Machine-learning estimates, not calculations

We ran surrogate HSE06 hybrid DFT on Hf-site Ti adjacent to a Hf self-interstitial in polar orthorhombic hafnium dioxide (Pca21, orthorhombic) (remark: shallow levels aren't counted) and found that its (0/−1) charge transition level below the CBM is 1.16 eV. When O-site C adjacent to Ti-site La in anatase titania is calculated with estimated HSE06 hybrid DFT (remark: shallow levels aren't counted), the (+5/+3) charge transition level below the CBM is 1 eV. When Be-site Nb adjacent to a missing Be atom in wurtzite beryllia (P63mc, hexagonal) is calculated with ML-predicted HSE06 hybrid DFT (remark: shallow levels aren't counted), the (0/−1) charge transition level below the CBM is 4.82 eV. We ran estimated HSE06 hybrid DFT on Ca-site Be adjacent to Ca-site Hf in fluorite calcium difluoride (remark: shallow levels aren't counted) and found that its (0/−1) charge transition level below the CBM is 0.79 eV. When La-site Li adjacent to C at an interstitial site in hexagonal lanthanum(III) oxide is calculated with ML-predicted HSE06 hybrid DFT (remark: shallow levels aren't counted), the (+3/+2) charge transition level below the CBM is 4.97 eV. When Al-site Mo adjacent to H at an interstitial site in w-aluminium nitride is calculated with ML-predicted HSE06 hybrid DFT (remark: shallow levels aren't counted), the (+2/+1) charge transition level below the CBM is 3.58 eV. When In-site Ca adjacent to O-site N in bixbyite indium sesquioxide (Ia-3, cubic) is calculated with estimated HSE06 hybrid DFT (remark: shallow levels aren't counted), the (+2/+1) charge transition level below the CBM is 0.84 eV. When a vacancy adjacent to Ni at an interstitial site in diamond cubic elemental silicon (Fd-3m, cubic) is calculated with surrogate HSE06 hybrid DFT (remark: shallow levels aren't counted), the (+1/0) charge transition level below the CBM is 1.03 eV.